Output of a DFT surrogate for real and hypothetical materials (not simulated directly)

[ML-r²SCAN] Mo2S3/CdS(0001): interface energy = 0.59 J/m^2
[ML-r²SCAN] PtGe2/ZnO(000-1): interface energy = 1.13 J/m^2
[ML-r²SCAN] TiS/InP(001): interface energy = 0.67 J/m^2
[ML-r²SCAN] NiSi2/6H-SiC(0001): interface energy = 1.57 J/m^2
[ML-r²SCAN] TaPd3/AlAs(110): interface energy = 0.64 J/m^2
[ML-r²SCAN] CaBi2/GaN(0001): interface energy = 0.80 J/m^2
[ML-r²SCAN] Nb3Au/AlGaN2(10-10): interface energy = 1.16 J/m^2
[ML-r²SCAN] YGa6 on 6H-SiC(000-1): interface energy = 1.42 J/m^2
[ML-r²SCAN] HfPd3 on InAlP2(001): interface energy = 1.02 J/m^2
[ML-r²SCAN] Sr on AlN(10-10): interface energy = 1.43 J/m^2
[ML-r²SCAN] ZrNi2Si2/Ga2AsSb(110): interface energy = 1.09 J/m^2
[ML-r²SCAN] ErZn12 on 4H-SiC(000-1): interface energy = 1.84 J/m^2